Within ML-r2SCAN shifted to the HSE06 gap, AgTi4As6O24 [P-1, No. 2] is found to have a direct optical absorption coefficient α at λ = 589 nm of 1.3 per μm.
Within ML-r2SCAN+rVV10 shifted to the HSE06 gap, Ba9Sb2Te6 [P-31m, No. 162] is found to have a direct optical absorption coefficient α at λ = 589 nm of 10.8 per μm.
Within ML-r2SCAN+rVV10 shifted to the HSE06 gap, H8C7N17F7 [Pnma, No. 62] is found to have a direct optical absorption coefficient α at λ = 589 nm of 0.0 per μm.
Within ML-r2SCAN+rVV10 shifted to the HSE06 gap, PuBi2Rb2S6 [C2/m, No. 12] is found to have a direct optical absorption coefficient α at λ = 589 nm of 1.0 per μm.